formula; symmetry; functional; result
Cu2MgSe2; R-3m; ML-r²SCAN; valence-band hole effective mass 0.7 m_0
HgAl2SiAs4; I-4; ML-r2SCAN+rVV10; valence-band hole effective mass 0.5 m_0
Fr2EuCl4; I4/mmm; ML-r2SCAN+rVV10; valence-band hole effective mass 22 m_0
KCuAlF6; Pnma; ML-r²SCAN; valence-band hole effective mass 26 m_0
Sr2CaWN4; Pmmn; ML-r²SCAN; valence-band hole effective mass 1.6 m_0
K2Ge2Si2O7; P-3m1; ML-r²SCAN; valence-band hole effective mass 2.4 m_0
Li3CdBi2AsS8; P2_1; ML-r²SCAN; valence-band hole effective mass 1.4 m_0
InAl2Sb3; Cc; ML-r2SCAN+rVV10; valence-band hole effective mass 0.4 m_0
Zn2ScSbN4; Pm; ML-r2SCAN+rVV10, without spin-orbit coupling, averaged at 300 K, over all directions; mean hole effective mass mh* 1.2 m_0
Li2Mn2OF6; P-1; ML-r2SCAN+U; valence-band hole effective mass 7 m_0
C8H10N2O4; P-1; ML-r2SCAN+rVV10; valence-band hole effective mass 6 m_0
BiAmP2O8; I-4m2; ML-r²SCAN; valence-band hole effective mass 14 m_0
TiTeO4; P2_1/c; ML-r²SCAN; valence-band hole effective mass 1.4 m_0
Si12H7F4I2NO; P-1; ML-r2SCAN+rVV10; valence-band hole effective mass 1.8 m_0
Ba3SbP; P2_1/c; ML-r2SCAN+rVV10; valence-band hole effective mass 1.9 m_0
Zn(NH3)2Br2; C2/m; ML-r2SCAN+rVV10; valence-band hole effective mass 1.7 m_0